Estimates, from a fitted model

Columns: ML-estimated bulk modulus [gigapascals]; ML-estimated atomic volume Ω [Å³ per atom]; ML-estimated energy of formation [eV/at.]; ML-estimated Debye temperature [kelvin]; ML-estimated coefficient of thermal conductivity [W/(m K)]
RuGe$_{2}$: 169 15.29 -0.27 444 6.1
Co(SeH)₂: 23.5 16.08 -0.21 209 3.61
LaAlPd$_{4}$: 130 17.72 -0.85 288 25.1
HfPb$_{2}$N$_{4}$: 103 15.16 -0.19 272 4.11
TaHRh$_{2}$: 242 11.56 -0.49 363 28.8
Zn$_{0.95}$V$_{0.05}$F$_{2}$: 104 11.62 -2.67 414 4.96
K0.1Sr0.9Os2As2: 79 20.0 -0.41 231 9.2
KSmSe$_{2}$: 37.8 29.9 -1.99 230 2.55
Ba$_{3}$Al$_{6}$P$_{8}$: 59 23.9 -1.03 363 2.86
Rb$_{2}$CsHoF$_{6}$ (P2$_{1}$/c, no. 14): 29.1 21.4 -3.55 213 1.03
TaNbV: 193 16.82 -0.06 274 16.4
CaCoSe$_{2}$O$_{6}$: 51 13.91 -1.62 348 2.00
NbAlCrC: 168 12.72 -0.37 588 23.6
Ti$_{3}$Si$_{0.81}$Ge$_{0.19}$C$_{2}$: 180 12.03 -0.90 766 35.4
Te3Ru: 78 24.9 -0.34 251 5.7
Yb$_{0.22}$Sm$_{0.78}$ScO$_{3}$: 175 12.58 -3.89 508 2.86
beryllium arsenide: 83 14.31 -0.28 495 16.2
PdAgP: 114 15.85 -0.30 215 13.9
SrSn$_{7}$As$_{4}$P$_{2}$: 48.7 25.2 -0.29 234 5.4
MnAg: 83 16.58 0.02 266 46.7
TaTiFe: 192 15.12 -0.21 335 13.7
Pt2Mo3N: 376 13.36 -0.36 409 12.5
Nb$_{2}$AsN: 226 13.89 -0.92 473 16.9
Ag$_{2}$NiF$_{4}$: 73 12.99 -1.60 239 1.23
Ba$_{2}$Si$_{3}$: 33.7 29.0 -0.51 262 1.75
K$_{3}$ScBi$_{8}$O$_{15}$: 38.6 17.62 -1.59 227 0.90
Mn$_{3}$Bi$_{2}$: 39.8 22.1 -0.03 166 1.95
NbRhTe$_{4}$: 45.9 25.2 -0.45 188 9.5
Pt$_{6}$Sn$_{4.7}$Si$_{0.3}$: 149 18.73 -0.56 218 15.8
Sr$_{3}$N$_{1.9}$Au$_{0.1}$: 58 23.2 -0.73 286 1.78
LiCo2N4: 120 9.95 0.00 469 12.7
Au$_{0.2}$Pd$_{0.8}$Te$_{2}$: 63 24.5 -0.26 205 13.0